Learned estimates of DFT results for materials that may not exist

[ML-r2SCAN+rVV10] cubic IrP3 (110) with a cubic BaZrO3 (110) overlayer: interfacial dipole energy = -1.00 eV
[ML-r2SCAN+rVV10] rhombohedral B6O (0001) with a cubic YB12 (100) overlayer: interfacial dipole energy = 0.02 eV
[ML-r2SCAN+rVV10] Fm-3m SrS(100) on I4/mmm SrO2(001): interfacial dipole energy = 0.22 eV
[ML-r2SCAN+rVV10] Fm-3m Pb(100) on Fm-3m BaTe(100): interfacial dipole energy = 0.63 eV
[ML-r2SCAN+rVV10] orthorhombic TlAgTe (100) with a cubic RbBr (110) overlayer: interfacial dipole energy = -0.66 eV
[ML-r2SCAN+rVV10] orthorhombic Sb2S3 (101) with a monoclinic LaNbO4 (010) overlayer: interfacial dipole energy = -0.32 eV
[ML-r2SCAN+rVV10] tetragonal GdVO4 (100) with an orthorhombic Ba3P4 (010) overlayer: interfacial dipole energy = -1.32 eV
[ML-r2SCAN+rVV10] cubic ScPdSb (110) with a trigonal CaMg2Bi2 (0001) overlayer, lattice match 2: interfacial dipole energy = -0.82 eV